Estimated by a model fitted to DFT

Compound & Method & Remark & Work of separation W$_{sep}$ [J/m2] \\
\hline
cubic PrMg$_{2}$ (111) covered by cubic RuAl (100) & surrogate r2SCAN+rVV10 & - & 4.36 \\
Pm-3m ScAl3(110) on Pnma LaGaO3(001) & surrogate r2SCAN+rVV10 & this method failed a lab check: work of separation & 2.08 \\
tetragonal YSi$_{2}$ (001) covered by cubic Cr$_{3}$Si (100) & surrogate r2SCAN+rVV10 & - & 3.44 \\
Pm-3m Ti3InN(100) on Fm-3m KF(100) & surrogate r2SCAN+rVV10 & this method failed a lab check: work of separation & 0.38 \\
Pnnm NiSb2(101) on Fm-3m K2S(111) & surrogate r2SCAN+rVV10 & this method failed a lab check: work of separation & 0.39 \\
cubic TiIr$_{3}$ (111) covered by cubic Au (111) & surrogate r2SCAN+rVV10 & - & 3.37 \\
P42/mnm IrO2(110) on P6/mmm TaB2(10-12) & surrogate r2SCAN+rVV10 & - & 4.52 \\
cubic HfO$_{2}$ (110) covered by monoclinic NbSe$_{3}$ (10$\bar{1}$) & surrogate r2SCAN+rVV10 & this method failed a lab check: work of separation & 0.43 \\